Calculated results with some random noise added

## h-boron nitride, C_N–C_B complex
approximate hybrid DFT (HSE06) results
Eb (C_B• + C_N′ -> (C_B–C_N)×, positive = bound): 2.97 eV

## monoclinic hafnium oxide [P21/c, No. 14], Li_i–Si_Hf complex
approximate hybrid DFT (HSE06) results
Eb (Fermi level at the host's own trapped hole's level, positive = bound): 0.62 eV

## GaAs (gallium arsenide), Te_As–Si_As complex
approximate hybrid DFT (HSE06) results
Eb (Fermi level at the valence band maximum, positive = bound): 0.25 eV

## alpha-Al2O3 [R-3c], Ga on Al's site next to Zn on Al's site
approximate hybrid DFT (HSE06) results
Eb (Ga_Al× + Zn_Al× -> (Ga_Al–Zn_Al)×, positive = bound): -0.24 eV

## AlN (aluminum nitride), Sc_Al–Mg_Al complex
approximate hybrid DFT (HSE06) results
Eb (neutral defects, positive = bound): 0.46 eV

## 4H-silicon carbide [P63mc, No. 186], N_i–Si_C complex
approximate hybrid DFT (HSE06) results
remark: Si_C–N_i(0) is lower with its parts further apart; Si_C–N_i can rearrange into a lower defect; N_i can rearrange into a lower defect
Eb (neutral defects, positive = bound): 0.57 eV

## diamond (carbon), V_C–Si_C complex
approximate hybrid DFT (HSE06) results
Eb (Si_C× + V_C′ -> (Si_C–V_C)′, positive = bound): 5.64 eV

## hafnon (hafnium silicate), La_Hf–Al_Si complex
approximate hybrid DFT (HSE06) results
remark: Al_Si–La_Hf can rearrange into a lower defect
Eb (Fermi level in the middle of the gap, positive = bound): -0.47 eV

## diamond cubic Si [Fd-3m], C on Si's site next to interstitial Na
approximate hybrid DFT (HSE06) results
remark: the host may rearrange around C_Si–Na_i(-1)
Eb (C_Si× + Na_i• + 2 e⁻ -> (C_Si–Na_i)′, positive = bound): 0.28 eV

## β-Ga2O3 [C2/m], Hf on Ga's site next to S on O's site
approximate hybrid DFT (HSE06) results
remark: Hf_Ga–S_O(+5) may not be converged; the host may rearrange around Hf_Ga–S_O(+5); S_O(+4) may not be converged; the host may rearrange around S_O(+4)
Eb (Fermi level at the host's own trapped hole's level, positive = bound): -1.82 eV

## CuAu-I ordered InGaAs2 [P-4m2], Sn on In's site next to Sn on In's site, an ordered alloy
approximate hybrid DFT (HSE06) results
remark: Sn_In–Sn_In(+2) can rearrange into a lower defect
Eb (Sn_In• + Sn_In• -> (Sn_In–Sn_In)••, positive = bound): -0.46 eV

## ZnTe (zinc telluride), N_Te–Al_Zn complex
approximate hybrid DFT (HSE06) results
Eb (Fermi level at the valence band maximum, positive = bound): 0.73 eV

## cubic Sc2O3 [Ia-3], N on O's site next to N on O's site
approximate hybrid DFT (HSE06) results
remark: the host may rearrange around N_O–N_O(+4)
Eb (N_O•• + N_O•• -> (N_O–N_O)••••, positive = bound): 2.34 eV

## anatase titanium dioxide, F_O–F_O complex
approximate hybrid DFT (HSE06) results
Eb (Fermi level at the host's own trapped hole's level, positive = bound): -0.07 eV

## wurtzite GaN [P63mc], Fe on Ga's site next to In on Ga's site
approximate hybrid DFT (HSE06) results
Eb (Fe_Ga′ + In_Ga× -> (Fe_Ga–In_Ga)′, positive = bound): -0.17 eV

## InGaZnO4 (IGZO) [P2/m, No. 10], V_O–N_O complex, an ordered alloy
approximate hybrid DFT (HSE06) results
remark: the host may rearrange around N_O–v_O(+4); N_O–v_O(+4) may not be converged; the host may rearrange around N_O(+2)
Eb (N_O•• + V_O•• -> (N_O–V_O)••••, positive = bound): -0.17 eV

## monoclinic zirconia [P21/c, No. 14], V_O–F_O complex
approximate hybrid DFT (HSE06) results
Eb (F_O× + V_O′ -> (F_O–V_O)′, positive = bound): 0.23 eV

## cubic yttrium oxide [Ia-3, No. 206], Ge_Y–F_O complex
approximate hybrid DFT (HSE06) results
Eb (F_O• + Ge_Y′ -> (F_O–Ge_Y)×, positive = bound): 1.07 eV

## rutile SnO2 [P42/mnm], In on Sn's site next to Zn on Sn's site
approximate hybrid DFT (HSE06) results
remark: the host may rearrange around In_Sn–Zn_Sn(0)
Eb (neutral defects, positive = bound): 1.16 eV

## HfZrO4 (HZO) [Pc, No. 7], V_O–Mg_Hf complex, an ordered alloy
approximate hybrid DFT (HSE06) results
remark: the host may rearrange around Mg_Hf(0)
Eb (neutral defects, positive = bound): 6.79 eV

## α-quartz SiO2 [P3221], Sn on Si's site next to interstitial K
approximate hybrid DFT (HSE06) results
Eb (Fermi level at the valence band maximum, positive = bound): 0.21 eV

## α-beryllium oxide, B_Be–B_Be complex
approximate hybrid DFT (HSE06) results
Eb (B_Be′ + B_Be• -> (B_Be–B_Be)×, positive = bound): 2.17 eV

## 2H-molybdenum disulfide, V_Mo–Nb_Mo complex
approximate hybrid DFT (HSE06) results
Eb (Nb_Mo′ + V_Mo′ -> (Nb_Mo–V_Mo)′′, positive = bound): 0.09 eV

## hexagonal lanthanum oxide, H_i–Y_La complex
approximate hybrid DFT (HSE06) results
Eb (Fermi level in the middle of the gap, positive = bound): 0.22 eV